These calculated values have been blurred a little, so none is exact

| formula | case | method | binding energy (positive if they attract) (Ba_Hf(-2) + La_Hf(-1) → Ba_Hf–La_Hf(-3)) [eV] |
|---|---|---|---|
| monoclinic HfO2 | nearest-neighbour pair of substitutional Ba on the Hf site and a single La atom replacing Hf | approximate HSE06 | -0.21 |